| compound | symmetry | system | functional | remark | result |
|---|---|---|---|---|---|
| bilayer of NaOH | - | - | ML-r2SCAN+rVV10 | this method failed a lab check | work of separation 0.38 J/m² |
| tetragonal TiPbO3 | I4/m, tetragonal | hydrogen interstitial (H_i) | ML-DD-RSH-CAM | further charges may be stable | transition level above valence band (0/-1) 3.9 eV |